Surrogate-model predictions

| compound | theory | remark | ideal work of separation [J/m^2] |
|---|---|---|---|
| La$_{2}$SiO$_{5}$ (100) on a Nb$_{2}$O$_{5}$ (111) substrate | ML-predicted r2SCAN+rVV10 | - | 1.51 |
| Cr(110) on LaInO3(001) (orthorhombic perovskite structure) | ML-predicted r2SCAN+rVV10 | this method failed a lab check: a work of adhesion's change between two substrates | 2.91 |
| Pa (110) on a ZrMo$_{2}$ (110) substrate | ML-predicted r2SCAN+rVV10 | - | 4.21 |
| hexagonal Co (10$\bar{1}$0) on a TaNi$_{3}$ (100) substrate | ML-predicted r2SCAN+rVV10 | - | 4.35 |
| Ho (10$\bar{1}$1) on a Ti$_{2}$AlC (0001) substrate | ML-predicted r2SCAN+rVV10 | - | 3.06 |
| Ga (111) on a Fe (110) substrate | ML-predicted r2SCAN+rVV10 | - | 3.4 |
| P6/mmm ZrB2(0001) on F-43m BeS(110) | ML-predicted r2SCAN+rVV10 | this method failed a lab check: work of separation | 2.18 |
| NiAs (10$\bar{1}$0) on an Al (110) substrate | ML-predicted r2SCAN+rVV10 | - | 1.65 |
| Ta$_{2}$AlC (0001) on a TaNi$_{2}$ (112) substrate | ML-predicted r2SCAN+rVV10 | - | 5.26 |
| Sc (0001)/La$_{2}$O$_{3}$ (0001) (A-type sesquioxide type) stack | ML-predicted r2SCAN+rVV10 | this method failed a lab check: a work of adhesion's change between two substrates | 1.8 |
| Ru$_{2}$B$_{3}$ (10$\bar{1}$0) on a cubic CdSe (110) substrate | ML-predicted r2SCAN+rVV10 | this method failed a lab check: work of separation | 1.42 |
| P63/mmc Ti2InN(0001) on P63/mcm Zr5Si3(0001) | ML-predicted r2SCAN+rVV10 | - | 4.26 |